Rough figures, taken from calculations and perturbed at random.

For a system consisting of F as an interstitial at the interface of In0.25Ga0.75N on GaN(0001) (2.85×10¹⁴ per cm²), the approximate r²SCAN ΔE for solute transfer (bulk GaN → bulk In$_{0.25}$Ga$_{0.75}$N) is about -0.7 eV.
This section concerns SrSnO3/BaTiO3 on BaTiO3(001), whose VBO (first layer relative to the second layer) in approximate dielectric-dependent hybrid + SOC is -0.90 eV.
Entry for Ta migration by the vacancy mechanism in ZrO2 (P21/c, monoclinic, on Zr's site, paired with a vacancy of Zr, charge -3): approximate r²SCAN highest TS energy among impurity hops = about 2.05 eV.
For the a-Ti$_{0.50}$(Si,Ge)0.50/Si$_{0.5}$Ge$_{0.5}$ junction with Si replaced by As at site 3 of the amorphous layer (neighbors: 7 Ti + 2 Si, sample 2), we find the approximate HSE06 (VASP, unrelaxed, k points: 2) shift in the Schottky barrier for electrons to be about 0.06 eV.
Going by approximate r²SCAN, the migration barrier within the (0 0 1) plane for titanium interstitial migration in gallium nitride (GaN) (q=+3, unpaired electrons: 1) should be about 1.66 eV.
Density functional theory with approximate dielectric-dependent hybrid + SOC puts the CBO (second layer relative to the first layer) for the PbHf$_{0.75}$Ge$_{0.25}$O$_{3}$/BaTiO$_{3}$ heterojunction (substrate: KTa$_{0.75}$Nb$_{0.25}$O$_{3}$(001)) (remark: this method failed a lab check: barrier for electrons) at about -0.50 eV.
If approximate HSE06 (VASP, unrelaxed) is used for interstitial Al in the amorphous film of an a-Ti$_{0.50}$Si$_{0.50}$/Si contact (site 1, 2 Ti and 6 Si neighbors, wide sample 3), the resulting shift in the Schottky barrier for electrons is about 0.04 eV.
Here the migration barrier for 3D diffusion for vanadium interstitial migration in anatase titanium dioxide (q=+5) is given by approximate HSE as about 1.69 eV.
The approximate r2SCAN (VASP, on a learned potential's structure, coarse mesh) data give the per-defect segregation energy for a Σ19(116) grain boundary in Ir, second form, with its tight atom taken out as -1.0 eV.
Using approximate r²SCAN, we find that the metastable trap level E$_{t}$ − E$_{v}$ (4+/5+) for a pair made of a carbon substitutional on oxygen and a nitrogen substitutional on oxygen in hafnia (HfO$_{2}$) (Pca2$_{1}$) (remark: C_O–N_O(+5) may not be converged) is 2.14 eV.
The approximate r2SCAN+rVV10 with HSE06 band edges value of the VBO (bottom layer relative to the top layer) for the 2D heterostructure ZrS$_{2}$/SnSe$_{2}$ (remark: this method failed a lab check: barrier for holes) is 0.62 eV.
Result for a pair made of an arsenic substitutional on silicon and a magnesium substitutional on silicon in alpha-quartz silica (remark: As_Si–Mg_Si(-3) has rearranged away from the named sites; the host may rearrange around As_Si–Mg_Si(-3); As_Si–Mg_Si(-3) may not be converged), approximate PBE0 level, binding energy ((As$_\text{Si}$-Mg$_\text{Si}$)$^{3-}$ from As$_\text{Si}^{-}$ + Mg$_\text{Si}^{2-}$, energy cost of separating the pair): -1.25 eV.
The trap level E$_{t}$ − E$_{v}$ (4-/3-) that approximate r²SCAN assigns to a pair made of a carbon substitutional on aluminum and a zirconium substitutional on aluminum in sapphire (aluminum oxide) (remark: C_Al–Zr_Al(-3) has rearranged away from the named sites; the host may rearrange around C_Al–Zr_Al(-3); C_Al–Zr_Al(-4) has rearranged away from the named sites; the host may rearrange around C_Al–Zr_Al(-4)) is 5.08 eV.
Property: metastable trap depth E$_{c}$ − E$_{t}$ (-/0); system: C on O's site next to In on Hf's site in monoclinic HfO2 (P21/c); approximate HSE value: about 1.85 eV.
System: a pair made of a carbon substitutional on oxygen and an oxygen vacancy in α-aluminum oxide (R$\bar{3}$c) (remark: the host may rearrange around C_O–v_O(+8); C_O–v_O(+8) may not be converged; C_O–v_O(+6) can rearrange into a lower defect; the host may rearrange around C_O–v_O(+6); C_O–v_O(+6) may not be converged); functional: approximate PBE0; trap level E$_{t}$ − E$_{v}$ (6+/8+): 1.17 eV.
Approximate r²SCAN partitioning energy (bulk Ge minus bulk Si) for Pb in place of Ge or Si at the interface of Ge on Si(001) (1.69×10¹⁴ per cm²): about 0.04 eV.
The short answer is that the approximate HSE trap level E$_{t}$ − E$_{v}$ (-/+) for a carbon substitutional on boron in cubic boron nitride is about 5.4 eV.
For P in a void on the film side of the a-Ti$_{0.50}$(Si,Ge)0.50/Si$_{0.5}$Ge$_{0.5}$ interface (sample 17, site 3, coordinated by 2 Ti, 2 Ge and 2 Si), the E$_{seg}$ (bulk → site) at the approximate r2SCAN (VASP, unrelaxed, k points: 2) level of theory is -0.11 eV.
